Surrogate-model predictions for real and hypothetical materials.

Q: What does ML-DFT (r2SCAN) give for PbMg2SnO6 (Amm2)?
A: The formation enthalpy is -2.0 eV atom⁻¹.

Q: What does ML-DFT (r2SCAN) give for CsCu3Sc12Ge3Se12 (P-62m)?
A: The shear elastic modulus is 24 GPa.

Q: What does ML-r²SCAN+rVV10 with HSE06 band edges give for As on P's site in Sr2AlGeP (P21/m) (in the growth that favours it most) (remark: further charges may be stable)?
A: The defect formation energy E^f for a mid-gap Fermi level is 0.1 eV.

Task: estimate the ML-hybrid DFT (HSE06) result for Tb on Zn's site in CsTbZnO3 (Cmcm) (remark: further charges may be stable; 4f levels left out).
Answer: (+/0) level relative to the valence band maximum 4.3 eV

Task: estimate the ML model of a dielectric-dependent hybrid with spin–orbit coupling result for KxNa1−xSbO3 (x = 0.5)/KxAg1−xTaO3 (x = 0.5) grown on KNbO3(001) (remark: this method failed a lab check).
Answer: conduction band offset of K0.5Ag0.5TaO3 with respect to K0.5Na0.5SbO3 2.2 eV

Task: estimate the ML-DFT (r2SCAN) result for La2Ni17 (R-3m).
Answer: ħω_p 2.9 eV

Task: estimate the ML-r²SCAN+rVV10 result for the (110) surface of S2InPN4 (Pmn21).
Answer: ionization energy 6.2 eV

Q: What does ML-DFT (r2SCAN) give for the (011) surface of V6Ru5Si (Pmmn)?
A: The E_vac − E_F is 4.2 eV.

Task: estimate the ML-DFT (r2SCAN) result for a (01-15) slab of SrHfBi2 (R-3m).
Answer: E_vac − E_F 3.7 eV

Task: estimate the ML-r²SCAN+rVV10 result for C9H15N3O6S (P-1).
Answer: shear elastic modulus 7 GPa

Q: What does ML-DFT (r2SCAN) give for Hf3W3CoAs2 (P-62m)?
A: The ħω_p is 2.9 eV.

Task: estimate the ML-DFT (r2SCAN) result for Hf2Ru5B2As (P4/mbm).
Answer: shear elastic modulus 140 GPa

Task: estimate the ML-DFT (r2SCAN) result for Zr14AlBi3S2 (I-4).
Answer: K_0 111 GPa

Task: estimate the ML-r²SCAN with hybrid band edges result for a 1L MoTe2 channel with an amorphous Si0.7Al0.3O1.13N0.48 dielectric (remark: a learned potential made the glass; this method failed a lab check).
Answer: conduction-band offset ΔE_c (barrier for electrons) 1.9 eV

Q: What does ML-r²SCAN+rVV10 give for a-Hf0.53Nb0.47O1.916N0.213 (remark: a learned potential made the glass)?
A: The mass density is 7.1 g cm⁻³.

Task: estimate the ML-r²SCAN+rVV10 result for a (124) slab of ordered GaSb0.25P0.75 (Amm2).
Answer: surface formation energy 0.9 J/m²

Task: estimate the ML-r²SCAN with HSE06's shift result for a-La23As30Te11S36 (remark: a learned potential made the glass; this method failed a lab check).
Answer: predicted band gap energy by the Tauc method 1.6 eV

Q: What does ML-r²SCAN+U+rVV10 give for CsRb2FeCo2Br9 (Cmm2)?
A: The predicted band gap E_g is 2.2 eV.

Q: What does ML-DFT (r2SCAN) give for the (110) surface of HfWAs (F-43m)?
A: The E_vac − E_F is 3.9 eV.

Q: What does ML-DFT-PBEsol give for NaTe5 (Cmcm)?
A: The ρ(300 K) is 39 μΩ·cm.

Task: estimate the ML-DFT (r2SCAN) result for a (101) slab of Na3RhO4 (P-42m).
Answer: ionization energy 3.6 eV

Q: What does ML-DFT (r2SCAN) give for a (10-10) slab of YPd2In (P6_3/mmc)?
A: The surface formation energy is 1.3 J/m².

Q: What does ML-DFT (r2SCAN) give for a (001) slab of LiPr4Ho6Ge7C6 (P1)?
A: The surface formation energy is 1.1 J/m².

Task: estimate the ML-DFT (r2SCAN) result for a (001) slab of B2O3 (Imm2).
Answer: surface formation energy 0.7 J/m²

Task: estimate the ML-DFT (r2SCAN) result for MgCdSn2As4 (I-4).
Answer: predicted band gap E_g 0.5 eV

Q: What does ML-DFT (r2SCAN) give for amorphous Se82W14Sn4 oxide (remark: a learned potential made the glass)?
A: The static relative permittivity is 11.

Task: estimate the ML-DFT (r2SCAN) result for a PdCoO2/CdS (000-1) Schottky contact.
Answer: γ_int -1.2 J/m²

Q: What does ML-hybrid DFT (HSE06) give for MgCrSe2 (P4/mmm)?
A: The predicted band gap E_g is 0.0 eV.

Task: estimate the ML-DFT (r2SCAN) result for the (131) surface of Y2NbP2 (C2/c).
Answer: surface formation energy 1.2 J/m²

Task: estimate the ML-r²SCAN+rVV10 result for C4H4Tl2O6 (P2_1/c).
Answer: predicted band gap E_g 3.8 eV

Q: What does ML-DFT (r2SCAN) give for a-Si0.82Hf0.18O0.8N0.8 (remark: a learned potential made the glass)?
A: The static relative permittivity is 8.

Task: estimate the ML-hybrid DFT (HSE06) result for amorphous Si42Y38Ta13Ti7 oxide (remark: a learned potential made the glass).
Answer: predicted E_g (with band tails) 4.8 eV